# Learned estimates of DFT results (not first-principles results)

HgTl2Cl8 (space group C2/m)
functional: ML-r2SCAN+rVV10 shifted to the HSE06 gap
absorption coefficient at 589 nm from direct transitions: 0.0 per μm

NaNb2O8As (space group P21/c)
functional: ML-r2SCAN shifted to the HSE06 gap
zero-frequency electronic refractive index: 1.97

GeNb2O7 (space group C2)
functional: ML-r2SCAN + spin-orbit coupling
valence-band spin-splitting strength αv: 0.0675 eV Å

Ag8In6Ca3B4 (space group I-4)
functional: ML-r²SCAN
imaginary dielectric function ε2 (interband only) at 0.5 eV: 90

AlAg2BSe4 (space group I-4)
functional: ML-r²SCAN
Frohlich coupling strength for holes: 0.67

Cr2SrO4 (space group Pmmn)
functional: ML-r2SCAN+U
maximum spin moment within an atomic sphere: 2.44 Bohr magnetons

Ca5Pd2Al (space group I4/mcm)
functional: ML-r²SCAN
smallest principal plasma frequency: 2.19 eV

W7Tc7ZrCN4 (space group P-6m2)
functional: ML-r²SCAN
13 component of the elastic stiffness tensor in Voigt notation: 198 GPa

SnAg2TeO6 (space group R3)
functional: ML-r²SCAN
normal-incidence reflectance below the band gap: 0.129

Ru6Ga3Ti4Hf5 (space group P-4m2)
functional: ML-r²SCAN
crystal binding energy relative to isolated atoms: 6.07 eV per atom

C13H21BrCl2O (space group P-1)
functional: ML-r2SCAN+rVV10 shifted to the HSE06 gap
zero-frequency electronic birefringence Δn(0): 0.111

ReHf4C3N2 (space group R-3m)
functional: ML-r²SCAN
bare intraband plasma frequency ħω_p: 4.53 eV

BeGe2P2 (space group Pca21)
functional: ML-r2SCAN+rVV10 and r2SCAN
largest thin-film piezoelectric coefficient e31,f: 0.136 C m⁻²

Zn6Pd4La (space group P-6m2)
functional: ML-r²SCAN
DOS(EF): 0.387 per eV per atom

SrZn2MoN4 (space group I-42m)
functional: ML-r²SCAN
magnitude of the hydrostatic piezoelectric coefficient dh: 0.11 pC/N

K2YbMgAs2 (space group P-4m2)
functional: ML-r2SCAN+rVV10 shifted to the HSE06 gap
zero-frequency electronic birefringence Δn(0): 0.121

RhIrSr2Sb4 (space group Amm2)
functional: ML-r²SCAN
wavelength of the dip in R(λ): 474 nm

Ta3SbS8 (space group P63mc)
functional: ML-r2SCAN+rVV10
12 component of the elastic stiffness tensor in Voigt notation: 38 GPa

La9BaGe2S8 (space group P4/nmm)
functional: ML-r²SCAN
crystal binding energy relative to isolated atoms: 5.63 eV per atom

Ir9WNb2 (space group P4/mmm)
functional: ML-r²SCAN
interconnect figure of merit ρλ: 13.4 ×10⁻¹⁶ Ω m²

VBa6Cu (space group P4/mmm)
functional: ML-r²SCAN
13 component of the elastic stiffness tensor in Voigt notation: 7 GPa

trigonal PtSe2 (0001) grown on monoclinic Nb2O5 (100)
functional: ML-r2SCAN+rVV10
interfacial dipole shift: -0.22 eV

BTe4As4Ru (space group Pmmn)
functional: ML-r²SCAN
crystal binding energy relative to isolated atoms: 3.32 eV per atom

LaYAs2 (space group R-3m)
functional: ML-r2SCAN+rVV10
lowest bulk plasmon energy: 11.7 eV